Surrogate-model predictions

ML-estimated r2SCAN+rVV10 gives hexagonal La(0001)/rhombohedral Cs2O(0001) (remark: this method failed a lab check: work of separation) an interface separation energy of 0.32 J/m².
ML-estimated r2SCAN+rVV10 gives cubic Cu3VS4(100)/orthorhombic Ca2Al2O5(110) an interface separation energy of 1.09 J/m².
ML-estimated r2SCAN+rVV10 predicts that cubic Rb3AuO(110)/cubic InSb(110) has an interface separation energy of 0.4 J/m².
ML-estimated r2SCAN+rVV10 gives I4/mcm Ta2Ni(211) on Pm-3m CsAu(110) (remark: this method failed a lab check: work of separation) an interface separation energy of 1.66 J/m².
ML-estimated r2SCAN+rVV10 gives cubic InTe(111)/trigonal NiTe2(0001) an interface separation energy of 0.63 J/m².
ML-estimated r2SCAN+rVV10 gives P42/mnm TiO2(110) on I4/mmm Ba2PbO4(110) an interface separation energy of 1.58 J/m².
ML-estimated r2SCAN+rVV10 predicts that hexagonal Zr(10-10)/tetragonal NbAs(001) has an interface separation energy of 4.32 J/m².
ML-estimated r2SCAN+rVV10 predicts that hexagonal Co(10-10)/cubic NbRh3(110) has an interface separation energy of 5.07 J/m².